Estimates for ideal, clean interfaces

Q: What does ML-r²SCAN+rVV10 give for monoclinic Ni3Sn4(001) with a C49 ZrSi2(010) overlayer?
A: The work of interfacial separation is 2.45 J/m2.

Q: What does ML-r²SCAN+rVV10 give for orthorhombic perovskite YScO3(100) with a tetragonal K2HgO2(001) overlayer?
A: The work of interfacial separation is 0.39 J/m2.

Task: estimate the ML-r²SCAN+rVV10 result for hexagonal TiSe(10-10) with an orthorhombic NiSi(011) overlayer.
Answer: work of interfacial separation 1.2 J/m2

Task: estimate the ML-r²SCAN+rVV10 result for hexagonal Ru(0001) with a tetragonal Co2B(101) overlayer.
Answer: work of interfacial separation 4.9 J/m2